- La2GeSb2Ru2Au (#139): ML-r²SCAN (remark: without LO-TO splitting) highest-frequency Γ mode without LO–TO splitting 240 1/cm
- NiIn electrode on amorphous hafnium oxide: ML-r²SCAN (remark: a learned potential made the glass) unrelaxed work of adhesion 0.49 J/m²